# ML estimates for possibly hypothetical materials (not simulated directly)

We ran ML-r²SCAN+rVV10 with HSE06 band edges on the fcc Pt(111)/InSe(0001) [P6̄m2] interface (remark: this method failed a lab check) and found that its n-type SBH is 0.17 eV.

When the a-Mg₂Nd₂O₅/single-layer WSe₂ interface is calculated with ML-r²SCAN with hybrid band edges (remark: a learned potential made the glass; this method failed a lab check; 4f levels left out), the electron injection barrier is 2.72 eV.

We ran ML-r²SCAN+U on B₄In₆Ni₁₀O₂₅ [P1̄] and found that its formation energy per atom is -1.76 eV atom⁻¹.

We ran ML-r²SCAN on the HfO₁₆Zr₇(001) surface [I4̄m2] and found that its surface energy γ is 1.41 J/m2.

When the fcc Ag(110)/orthorhombic PdSe₂(001) interface is calculated with ML-r²SCAN+rVV10 with HSE06 band edges (remark: this method failed a lab check), the n-type SBH is 0.23 eV.

When amorphous Ge55Mg28La17 oxide is calculated with ML-r²SCAN (remark: a learned potential made the glass), the total dielectric constant (electronic + ionic) is 11.5.

When amorphous Y46B30Al24 oxide is calculated with ML-r²SCAN+rVV10 (remark: a learned potential made the glass), the mass density is 4.04 g/cm^3.

When amorphous Y₀.₆₈Si₀.₃₂O₁.₆₆ is calculated with ML-r²SCAN with HSE06's shift (remark: a learned potential made the glass; this method failed a lab check), the estimated optical band gap (Tauc) is 5.88 eV.

We ran ML-r²SCAN on Rh₃SbTe [Pmc2₁] and found that its electron-phonon resistivity at 300 K is 62 μΩ-cm.

When LaNa₃S₆Sc₂ [I4₁/amd] is calculated with ML-r²SCAN+rVV10, the effective mass (holes) is 0.99 m_e.

We ran ML-r²SCAN+U and HSE06 on Cr5O12 [P213] and found that its static relative permittivity is 8.3.

We ran an ML model of a dielectric-dependent hybrid + spin-orbit coupling on the β-AlGaO₃/β-Al₀.₇₅In₀.₅Ga₀.₇₅O₃ interface on a (010) β-Al₀.₅Ga₁.₅O₃ substrate (remark: this method failed a lab check) and found that its valence band lineup (first layer measured from the second layer) is -0.09 eV.